Properties predicted by machine learning for real and hypothetical materials (not simulated directly).

| formula | symmetry | theory | shear modulus [GPa] |
|---|---|---|---|
| tetragonal thallium yttrium telluride Tl9YTe6 | I4/m | ML-r²SCAN+rVV10 | 15.3 |
| tetragonal indium palladium gold phosphide In2Pd3AuP4 | P-4m2 | ML-r2SCAN | 23.0 |
| rhombohedral hafnium tantalum carbide Hf5Ta7C8 | R3m | ML-r2SCAN | 166 |
| monoclinic sodium chromium tin sulfide Na2Cr2SnS6 | C2/m | ML-r²SCAN+rVV10 | 31.5 |
| tetragonal Nb2BaRbO5F | P4/mmm | ML-r2SCAN | 90 |
| orthorhombic Rb-Li-In-Bi compound Rb2LiInBi2 | Ibam | ML-r²SCAN+rVV10 | 11.3 |
| NpTa3V3AsO20 | P-1 | ML-r2SCAN | 44.7 |
| orthorhombic niobium yttrium silicide Nb3Y2Si3 | Cmcm | ML-r2SCAN | 78 |
| monoclinic AlNdSrGeO6 | C2/c | ML-r2SCAN | 114 |
| CaSi3 | I4/mmm | ML-r2SCAN | 46.7 |
| monoclinic C6H5BrN2O | P21/c | ML-r²SCAN+rVV10 | 6.1 |
| Sc6Nb4Zn23H3 | C2/m | ML-r2SCAN | 61 |